Estimates for ideal, clean interfaces

Fm-3m InTe(110) on Fm-3m GeTe(110) by ML-r2SCAN+rVV10 (remark: this method failed a lab check: work of separation) => work of interfacial separation 0.82 J/m^2
half-Heusler YPtSb(100)/orthorhombic Ba₅Sb₄(100) stack by ML-r2SCAN+rVV10 => work of interfacial separation 1.38 J/m^2
Pm-3m Ti3AlN(111) on C2/m NiPS3(001) by ML-r2SCAN+rVV10 (remark: this method failed a lab check: work of separation) => work of interfacial separation 2.59 J/m^2
P63/mmc MoTe2(0001) on I-42m Cu2HgSiTe4(001) by ML-r2SCAN+rVV10 => work of interfacial separation 0.34 J/m^2
hexagonal Pt₂Ge(101̄0)/hexagonal Mg(101̄0) stack by ML-r2SCAN+rVV10 => work of interfacial separation 2.94 J/m^2
stannite-type Ag₂ZnSnS₄(001)/cubic Cs₂PbCl₆(100) stack by ML-r2SCAN+rVV10 => work of interfacial separation 0.38 J/m^2
cubic Rb₂PbCl₆(111)/orthorhombic Sr₂PdO₃(001) stack by ML-r2SCAN+rVV10 => work of interfacial separation 0.7 J/m^2
orthorhombic AuSn₄(010)/hexagonal Co(101̄0) stack by ML-r2SCAN+rVV10 => work of interfacial separation 2.64 J/m^2
Fm-3m ZrB12(110) on Pna21 MgSiN2(010) by ML-r2SCAN+rVV10 (remark: this method failed a lab check: work of separation) => work of interfacial separation 3.08 J/m^2
orthorhombic Pd₃Te₂(110)/D0a Cu₃Al(001) stack by ML-r2SCAN+rVV10 => work of interfacial separation 2.36 J/m^2
P-62m CaAgP(10-10) on P-62m CaAgAs(10-10) by ML-r2SCAN+rVV10 => work of interfacial separation 2.51 J/m^2
hexagonal Ru(0001)/orthorhombic Ni₃B(001) stack by ML-r2SCAN+rVV10 => work of interfacial separation 5.03 J/m^2